compound; symmetry; system; method; remark; result
Ag2 O2 Zn1; P41212; -; ML-r²SCAN; -; formation energy -0.70 eV/atom
Ta5InAs2O17; R-3c; -; ML-r²SCAN; -; me* 1.56 m0
In0.5625Ga0.4375As0.875P0.125/In0.4375Al0.375Ga0.1875As interface on a (110) InP substrate; -; -; ML-HSE06+SOC; this method failed a lab check; CBM of In0.4375Al0.375Ga0.1875As relative to In0.5625Ga0.4375As0.875P0.125 0.32 eV
F1 I1 O1 Sn2; Cccm; -; ML-MS2; -; formation energy -1.36 eV/atom
Ga1 Pt2 Sb1 Zr2; I-42d; O substituting for Sb (OSb); ML-r2SCAN with HSE06 band edges; further charges may be stable; (0/−1) CTL above the VBM 0.56 eV
CrAs2; C2/m; -; ML-r²SCAN; -; resistivity ρ at 300 K 66 μΩ-cm
ML BiOCl contacted by Tl(10-10); -; -; ML-r2SCAN+rVV10; -; energy per unit area to separate the interface into unrelaxed slabs 0.30 J m⁻²
Ag2 Cu1 Se4 Ta1; P-42m; -; ML-r2SCAN+rVV10; -; me* 1.09 m0
InSnSiN3; P63; -; ML-r2SCAN and r2SCAN+rVV10; -; total (electronic + ionic) dielectric constant 12.9
Cd1 O2 Sr1; R-3m; (01-12) slab; ML-r²SCAN; -; ionization potential 4.36 eV
W(110) in contact with KMgF3(110) (cubic perovskite structure); -; -; ML-r2SCAN+rVV10; this method failed a lab check; W_sep 0.77 J m⁻²
CaMg2Sb2(0001) (P-3m1)/In4Sn3O12(001) (P-1); -; -; ML-r2SCAN+rVV10; this method failed a lab check; W_sep 1.77 J m⁻²
Cd1 S3 Zn2; Cc; Cu interstitial (Cu_i), at the allowed chemical potentials that minimize its formation energy; ML-r2SCAN with HSE06 band edges; further charges may be stable; formation energy ΔEf with the Fermi level at the center of the bandgap 1.21 eV
Co1 Fe3 Te4 Ti4; P-42m; -; ML-r²SCAN; -; ħω_p 1.83 eV
Ag4 Be1 Cd1 S8 Si2; P63; -; ML-r2SCAN+rVV10; -; mean κ_lat at room temperature with no phonon–isotope scattering (r2SCAN phonon BTE) 0.61 W/m-K
B4 Sc6 Ti1 V1; R-3m; -; ML-r²SCAN; -; modulus of rigidity 56 GPa